Estimates, from a fitted model

Columns: ML-estimated highest zone-centre phonon frequency [meV]; ML-estimated bulk modulus [gigapascals]; ML-estimated volume per atom V₀ [Å^3]
Sr2Fe0.74Ni0.225Co0.025Te0.9O6, 94.0 151 12.43
Cs$_{2}$PdSi$_{2}$, 81.7 21.6 33.7
V3OF2, 58.9 121 11.03
P-31c RbAg(CN)2, 274 14.3 25.0
MgS$_{2}$Si$_{2}$, 60.7 54 19.56
Tc$_{2}$Si$_{0.21}$O$_{6.79}$, 134 37.6 15.01
CuFTe$_{2}$, 32.2 41.6 22.1
Ge$_{2}$Si$_{2}$V$_{3}$, 56.2 156 13.95
B$_{4}$Co$_{3}$NdO$_{12}$, 165 175 9.55
C2/c Pr12Na6I17, 21.0 24.7 35.2
Al$_{3}$F$_{21}$Fe$_{3}$ISn$_{2}$, 93.3 41.7 14.61
CaH$_{2}$S$_{2}$, 359 20.8 18.38
strontium neodymium indium oxide (SrNdInO$_{4}$), 76.2 131 14.59
Al$_{3}$B$_{4}$LaO$_{12}$, 169 180 9.28
ScAgS2, 42.4 69 19.86
Eu3GaWO9, 99.4 161 12.35